ZrPdAl2 [P4/mmm], (111) surface by ML-r2SCAN meta-GGA -> E_surf 1.68 J/m²